ML-r²SCAN+U and HSE06 predicts that orthorhombic Ac$_9$La$_6$Cu$_5$Bi$_5$O$_{35}$ in Aem2, orthorhombic has a C13 of 76 GPa.